Machine-learning estimates, not calculations

With ML-HSE06, we obtain for a B atom occupying a Hf site paired with the Hf vacancy in polar orthorhombic HfO2 a complex binding energy for total charge -2 of 0.89 eV. Calculations on a nearest-neighbor pair of a F_i interstitial and a chlorine atom at an interstitial site in wurtzite GaN with ML-estimated HSE06 yield a binding energy (attraction positive) for Cl_i(+1) + F_i(-1) → Cl_i–F_i(0) of 1.3 eV. With estimated HSE06, we obtain for interstitial H with one Li atom in an interstitial position as its nearest neighbour in zinc-blende GaAs a complex binding energy with E_F at the conduction band's bottom of 0.8 eV.